ML-r2SCAN+rVV10 gives monoclinic C$_{12}$H$_{16}$CdN$_2$O$_8$ (C2/m) a mean electron mass of 6.6 m_e. ML-r2SCAN+rVV10 gives orthorhombic Y$_3$AlTe$_6$ (Cmc2$_1$) a mean electron mass of 0.61 m_e. ML-r2SCAN+rVV10 predicts that Ba3Sr2Sn4O13 (Cmcm) has a mean electron mass of 0.31 m_e. ML-r2SCAN gives rhombohedral La$_6$ReO$_{12}$ (R-3) a mean electron mass of 8.9 m_e. ML-r2SCAN+rVV10 predicts that orthorhombic Tl$_3$SbAs$_2$F$_{18}$ (Imma) has a mean electron mass of 1.39 m_e. ML-r2SCAN+U gives CoFe3(AsO4)4 (P-1) a mean electron mass of 29 m_e. ML-r2SCAN predicts that HgScTi2O6 (P-1) has a mean electron mass of 2.64 m_e. ML-r2SCAN+rVV10 gives triclinic CaC$_2$O$_4$·3H$_2$O (P-1) a mean electron mass of 8.5 m_e. ML-r2SCAN gives orthorhombic FeAsTe (Pbca) a mean electron mass of 2.07 m_e. ML-r2SCAN gives tetragonal NaTlAg$_3$F$_7$ (I4/mcm) a mean electron mass of 0.55 m_e. ML-r2SCAN+rVV10 gives triclinic CsK$_2$Y$_2$TlI$_{10}$ (P-1) a mean electron mass of 2.09 m_e. ML-r2SCAN gives monoclinic Fr$_3$BiF$_7$ (Cm) a mean electron mass of 1.66 m_e. ML-r2SCAN+rVV10 gives monoclinic Li$_2$MgSnSe$_4$ (Pc) a mean electron mass of 0.64 m_e. ML-r2SCAN+U+rVV10 gives trigonal RbPbVCl$_6$ (P312) a mean electron mass of 9.7 m_e. ML-HSE06 with spin-orbit coupling where it matters gives tetragonal CdBe$_3$Te$_4$ (I-42m) (carriers: both) a mean electron mass of 0.41 m_e. ML-r2SCAN+rVV10 gives monoclinic N$_{16}$H$_{20}$O (P2$_1$) a mean electron mass of 6.3 m_e. ML-r2SCAN predicts that Li3GaF6 (Fm-3m) has a mean electron mass of 0.70 m_e. ML-r2SCAN+U predicts that monoclinic Ce$_2$Sn$_2$O$_7$Cl$_2$ (C2/m) has a mean electron mass of 30 m_e. ML-r2SCAN predicts that monoclinic RuP$_2$ClO$_8$ (C2/m) has a mean electron mass of 4.7 m_e. ML-r2SCAN gives triclinic BaRaHIO$_6$ (P-1) a mean electron mass of 0.60 m_e. ML-r2SCAN+U predicts that triclinic CaHfP$_2$O$_7$ (P-1) has a mean electron mass of 3.9 m_e. ML-r2SCAN+rVV10 predicts that triclinic C$_8$H$_8$Sr$_2$N$_4$O$_5$S (P-1) has a mean electron mass of 6.9 m_e. ML-r2SCAN predicts that orthorhombic RbCsF$_2$ (Pmc2$_1$) has a mean electron mass of 0.47 m_e. ML-r2SCAN+rVV10 predicts that C11H15Cl6NS3 (P21) has a mean electron mass of 7.0 m_e.